According to ML-r2SCAN+rVV10, Ti0.6Ge0.27Ta0.13O2.065 glass (remark: a learned potential made the glass) has a Young's modulus of 94 GPa.
According to ML-r2SCAN+rVV10, In0.31Sb0.2Se0.49 glass (remark: a learned potential made the glass) has a Young's modulus of 31 GPa.
According to ML-r2SCAN+rVV10, amorphous As36Ge18Ga29S17 (remark: a learned potential made the glass) has a Young's modulus of 61 GPa.
At the ML-r2SCAN meta-GGA level, Mn0.81Al0.11Si0.08 glass (remark: a learned potential made the glass; the modulus is about 15% above a fully relaxed glass's) shows a Young's modulus of 107 GPa.
According to ML-r2SCAN+rVV10, In0.35Zn0.27W0.21Sn0.17O1.765 glass (remark: a learned potential made the glass) has a Young's modulus of 90 GPa.
At the ML-r2SCAN+rVV10 level, Ge0.18Sb0.25Se0.41S0.16 glass (remark: a learned potential made the glass) shows a Young's modulus of 20 GPa.
According to ML-r2SCAN+rVV10, HfGaOxNy glass (Hf:Ga = 68:32, O:N = 65:35) (remark: a learned potential made the glass) has a Young's modulus of 149 GPa.
According to ML-r2SCAN+rVV10, As0.06Sb0.43Te0.24Se0.27 glass (remark: a learned potential made the glass) has a Young's modulus of 21 GPa.
According to ML-r2SCAN+rVV10, Ge0.22Te0.19Se0.59 glass (remark: a learned potential made the glass) has a Young's modulus of 15 GPa.
According to ML-r2SCAN+rVV10, amorphous Ge28As22Se50 (remark: a learned potential made the glass) has a Young's modulus of 21 GPa.
According to ML-r2SCAN+rVV10, Ge0.39Si0.2Te0.41 glass (remark: a learned potential made the glass) has a Young's modulus of 37 GPa.
According to ML-r2SCAN+rVV10, Si0.38Te0.54Se0.08 glass (remark: a learned potential made the glass) has a Young's modulus of 18 GPa.
According to ML-r2SCAN meta-GGA, amorphous N87Al13 (remark: a learned potential made the glass; the modulus is about 15% above a fully relaxed glass's) has a Young's modulus of 58 GPa.
At the ML-r2SCAN+rVV10 level, In0.48Zn0.38Si0.14O1.38 glass (remark: a learned potential made the glass) shows a Young's modulus of 97 GPa.
According to ML-r2SCAN+rVV10, P0.24Se0.32S0.44 glass (remark: a learned potential made the glass) has a Young's modulus of 12 GPa.
At the ML-r2SCAN meta-GGA level, amorphous Co77Fe15P8 (remark: a learned potential made the glass; the modulus is about 15% above a fully relaxed glass's) shows a Young's modulus of 156 GPa.
At the ML-r2SCAN+rVV10 level, Ti0.29Ba0.27Sc0.24Ta0.2O1.71 glass (remark: a learned potential made the glass) shows a Young's modulus of 81 GPa.
At the ML-r2SCAN meta-GGA level, Fe0.4W0.35Mo0.07B0.18 glass (remark: a learned potential made the glass; the modulus is about 15% above a fully relaxed glass's) shows a Young's modulus of 203 GPa.
At the ML-r2SCAN+rVV10 level, amorphous Al70Si24Mg6 oxide (remark: a learned potential made the glass) shows a Young's modulus of 128 GPa.
According to ML-r2SCAN+rVV10, HfNbOxNy glass (Hf:Nb = 85:15, O:N = 69:31) (remark: a learned potential made the glass) has a Young's modulus of 159 GPa.
At the ML-r2SCAN+rVV10 level, Hf0.6Nb0.4O2.2 glass (remark: a learned potential made the glass) shows a Young's modulus of 115 GPa.
At the ML-r2SCAN+rVV10 level, HfTiOxNy glass (Hf:Ti = 53:47, O:N = 74:26) (remark: a learned potential made the glass) shows a Young's modulus of 155 GPa.
According to ML-r2SCAN+rVV10, Al0.77Ti0.13Ta0.1O1.665 glass (remark: a learned potential made the glass) has a Young's modulus of 151 GPa.
According to ML-r2SCAN+rVV10, Ge0.33As0.21Te0.32Se0.14 glass (remark: a learned potential made the glass) has a Young's modulus of 26 GPa.